A machine-learned model estimated all of the following values to approximate the stated functional; they are not calculations or measurements. Some random noise has been added.

In ML-estimated r²SCAN, the interfacial segregation energy associated with an interstitial nitrogen atom at the interface of Ge(100) with an overlayer of La₂O₃ (remark: an idealized interface; a learned potential made the glass) is -1.8 eV.
Within ML-estimated r²SCAN, the segregation energy (final minus initial energy as the dopant leaves the semiconductor interior for the best interface site) for ZrRh₃ on Si(100) with one oxygen atom in an interstitial position at the interface (remark: an idealized interface) comes to -0.3 eV.
The dopant segregation energy for substitutional germanium on the Si site at the plane of contact between CoSi₂ (fluorite type) and Si(110) (remark: an idealized interface), according to ML-estimated r²SCAN, is about 0.10 eV.
The table lists the ML-estimated r²SCAN energy of segregation (dopant at the optimal interface site minus dopant in the semiconductor) for an interstitial chlorine atom located at the Si(100)/SiO₁.₂₂N₀.₅₂ boundary (remark: an idealized interface; a learned potential made the glass) as about -4.4 eV.
